ML estimates

ML-r2SCAN+rVV10 run on KRb2NpS4 (P4/mnc) finished: minimum lattice thermal conductivity = 0.43 W/(m K)
ML-r2SCAN+rVV10 run on C₁₆H₁₅N₃O₃S (P1̄, #2) finished: minimum lattice thermal conductivity = 0.9 W/(m K)
ML-r2SCAN run on Cr₂₇KS₄₂ (Immm, #71) (remark: probably metallic, and in good metals electrons carry most of the heat) finished: minimum lattice thermal conductivity = 0.9 W/(m K)
ML-r2SCAN run on Al₃YC₃ (P6₃/mmc, #194) finished: minimum lattice thermal conductivity = 2.3 W/(m K)
ML-r2SCAN run on InSc₂AsO₈ (Cmmm, #65) finished: minimum lattice thermal conductivity = 1.8 W/(m K)
ML-r2SCAN+rVV10 run on SnLa₂SrO (P4/mmm, #123) (remark: probably metallic, and in good metals electrons carry most of the heat) finished: minimum lattice thermal conductivity = 0.56 W/(m K)
ML-r2SCAN run on Zr₄AsP₂ (P4/nmm, #129) (remark: probably metallic, and in good metals electrons carry most of the heat) finished: minimum lattice thermal conductivity = 0.9 W/(m K)
ML-r2SCAN run on ZnS₂F (C222₁, #20) finished: minimum lattice thermal conductivity = 0.71 W/(m K)
ML-r2SCAN run on Ag₂Ga₂MgCaTe₆ (Cc, #9) finished: minimum lattice thermal conductivity = 0.32 W/(m K)
ML-r2SCAN+rVV10 run on Ca2OI2 (Ibam) finished: minimum lattice thermal conductivity = 0.39 W/(m K)
ML-r2SCAN run on LaMgGe6 (P4/mmm) (remark: probably metallic, and in good metals electrons carry most of the heat) finished: minimum lattice thermal conductivity = 0.63 W/(m K)
ML-r2SCAN run on Sn₈Ti₈GeSb₂C₄ (P4mm, #99) (remark: probably metallic, and in good metals electrons carry most of the heat) finished: minimum lattice thermal conductivity = 0.9 W/(m K)